Properties predicted by machine learning for known or invented materials (not simulated directly)

ML-r2SCAN+rVV10 run on orthorhombic Ba2MgS3 [Pnma] finished: E_form = -2.20 eV per atom
ML-r2SCAN+rVV10 with HSE06 band edges run on Fd-3m PrMg2(100) on I4/mmm Ba2ZrO4(001) (remark: this method failed a lab check; 4f levels left out) finished: n-type SBH = 0.39 eV